Sr3Ga3Si2SbO14; ML-estimated refraction index; 1.8